Q: What does ML-r²SCAN+U give for monoclinic SrCoF5 in C2/c, #15?
A: The Poisson ratio is 0.34.

Q: What does ML-r²SCAN+rVV10 give for tetragonal Tl4NiCl6 in P4/mnc, #128?
A: The Poisson ratio is 0.30.